Estimated by a model fitted to DFT

[ML-predicted HSE06] monoclinic HfO2 (space group P21/c), nearest-neighbour pair of Y on the Hf sublattice and the S_O substitutional defect (remark: shallow levels aren't counted): transition level above valence band (+1/-1) = 2.29 eV
[estimated HSE06] 4H-SiC, interstitial P atoms [+1]: migration barrier = 1.76 eV